Estimated by a model fitted to DFT

ML-predicted r²SCAN+rVV10 predicts that the P21/m ZrTe3(001)/P6/mmm VB2(10-11) interface has a W_sep of 1 J m⁻². ML-predicted r²SCAN+rVV10 gives the P63/mmc V2AlC(0001)/Pca21 ZrO2(210) interface (remark: this method failed a lab check: work of separation) a W_sep of 2.1 J m⁻². ML-predicted r²SCAN+rVV10 gives the I4/mmm VNi3(112)/Pnma TcP3(100) interface (remark: this method failed a lab check: work of separation) a W_sep of 3.6 J m⁻². ML-predicted r²SCAN+rVV10 predicts that the Ccce AuSn4(110)/R-3m CdCl2(0001) interface (remark: this method failed a lab check: work of separation) has a W_sep of 0.2 J m⁻².